Estimates for ideal, clean interfaces

At the ML-predicted r2SCAN+rVV10 level, copper(110) (Fm-3m) with a titanium digermanide (001) (Fddd) overlayer shows a work of separation of 2.64 J/m².